Within ML-r2SCAN, Cu₃NbO₄ (I23) is found to have an energy difference between the first and second conduction bands of 0.5 eV.
GeRbS₃Tl (C2/m) was studied in ML-r2SCAN+rVV10, where its energy difference between the first and second conduction bands equals 0.7 eV.
CaCd₂O₁₆Rb₂Zr₆ (P1) was studied in ML-r2SCAN, where its energy difference between the first and second conduction bands equals 0.4 eV.
AuCl₃ (P-1) was studied in ML-r2SCAN+rVV10, where its energy difference between the first and second conduction bands equals 0.2 eV.
Within ML-r2SCAN, AgAl₅Se₈ (C2) is found to have an energy difference between the first and second conduction bands of 0.5 eV.
As₂O₈Rb₂Zr (P-3) was studied in ML-r2SCAN, where its energy difference between the first and second conduction bands equals 0.3 eV.
Within ML-r2SCAN+rVV10, C₂H₁₈MgN₂O₁₂S₂ (P-1) is found to have an energy difference between the first and second conduction bands of 1.4 eV.
CaIn₂S₄ (Pnma) was studied in ML-r2SCAN, where its energy difference between the first and second conduction bands equals 0.2 eV.
Within ML-r2SCAN+rVV10, F₁₆H₁₂O (P-1) is found to have an energy difference between the first and second conduction bands of 1.2 eV.
FRhS (P4₂/mcm) was studied in ML-r2SCAN+rVV10, where its energy difference between the first and second conduction bands equals 0.4 eV.
Within ML-r2SCAN, ClI₂O₈Pr₃ (Pnma) is found to have an energy difference between the first and second conduction bands of 0.0 eV.
Bi₂Mg₁₀Te₇ (Imm2) was studied in ML-r2SCAN+rVV10, where its energy difference between the first and second conduction bands equals 0.4 eV.